# Estimates from a network trained on simulations (not simulated directly)

## MoO2Cl2 (space group R32), at 300 K
ML-DFT-r2SCAN results
κ_lat without phonon-isotope scattering: 1.36 W/m-K

## Fr₂Al₂As₂O₇ (space group Imm2), at T = 300 K
ML-r²SCAN+U results
κ_lat without phonon-isotope scattering: 1.65 W/m-K